Note: every value here is a machine-learned estimate of the named method's result; none was calculated or measured. Some random noise has been added.

The estimated HSE06 hybrid DFT data give the pairing energy for neutral defects (isolated defects minus complex) for the Ru–Co complex (Ruᵢ–Coᵢ) in α-tin monoxide as 0.5 eV.
The estimated HSE06 hybrid DFT number for the E_bind (neutral pair from neutral constituents, positive means attraction) of Ge on Ti's site next to interstitial Cr in rutile TiO2 (P42/mnm) is about 0.2 eV.
Applied to a Ti–Na defect pair (Ti<sub>Zn</sub>–Na<sub>i</sub>) in cubic zinc monoselenide, estimated HSE06 hybrid DFT gives the binding energy of the complex for neutral defects (isolated defects minus complex) as 0.8 eV.
If estimated HSE06 hybrid DFT is used for the H_i-H_N complex in beta-Si3N4, the resulting E_bind (neutral defects, isolated defects minus complex) is about 2.6 eV.
The estimated HSE06 hybrid DFT prediction for the binding energy (positive if they attract) (between neutral defects) of As at the Se position complexed with Nb at the W position in 2H-tungsten diselenide is 0.3 eV.
If estimated HSE06 hybrid DFT is used for Y_Ga-Nb_Ga in GaN, the resulting binding energy (positive if they attract) (between neutral defects) is 0.6 eV.
For the complex binding energy (isolated defects minus complex) for neutral pair from neutral constituents for the complex formed by interstitial Cu and substitutional Ba on the In site in ZB indium phosphide, the estimated HSE06 hybrid DFT value is 2.09 eV.
This section concerns interstitial Na next to interstitial O in wurtzite BeO (P63mc), whose binding energy (positive if they attract) (between neutral defects) in estimated HSE06 hybrid DFT is 4.5 eV.
